Estimates, from a fitted model

# ML-estimated thermal conductivity [W/mK]; ML-estimated volume per atom [Å³]; ML-estimated bulk modulus [GPa]; ML-estimated formation enthalpy [eV/atom]
CsAlI4 (P21/c) | 0.416 46.3 8 -1.2
TlBiO2 | 1.86 19.65 28 -1.0
CsAg5S3 | 0.228 23.0 39 -0.39
MgZrTi (F-43m) | 17.3 21.1 75 -0.03
FeGa2 | 3.23 13.72 120 -0.16
Ca1.004Mg0.982Fe0.0106Bi0.0004Mn0.003Ge2O6 | 5.1 11.74 110 -2.6
Ca5Al2Bi6 | 1.04 30.8 40 -0.72
RbBiSBrCl | 0.432 31.5 21 -1.2
Ga2Pb2O7 | 4.33 12.24 160 -1.5
Ca3Mo3SeO12 | 2.21 14.12 71 -2.5
RbZnBi | 1.87 34.7 25 -0.35
Cd(SbS2)2 | 0.99 24.4 28 -0.41
InGa2SbO7 | 6.3 11.56 170 -2.0
Er2Gd2Lu2Ti6O21 (C2/m) | 1.51 11.90 190 -3.6
Ca3AlP3 (P21/c) | 2.50 23.2 57 -1.2
Nd3TlO6 | 2.25 15.57 140 -3.0
HoTlO2 | 1.86 16.83 90 -2.6
BaNa2SnWSe6 | 0.59 28.5 23 -1.0
TbFe4As12 | 2.92 16.67 120 -0.37
Sc0.8Yb1.2Si2O7 | 4.39 12.14 160 -3.5
Nd3FeO6 | 3.21 14.48 140 -3.2
Ba0.44Bi0.001F2.56 | 1.08 15.50 21 -1.8
La2S3O12 | 2.61 13.88 57 -2.4
CsBaCaZrF9 | 1.14 16.50 44 -4.0